Surrogate-model predictions

ML-predicted r²SCAN+rVV10 predicts that Se(101̄0) on top of ZrS₃(001) has a work of interfacial separation of 0.2 J m-2. ML-predicted r²SCAN+rVV10 predicts that GaAs(100) on top of CaHBr(001) has a work of interfacial separation of 0.3 J m-2.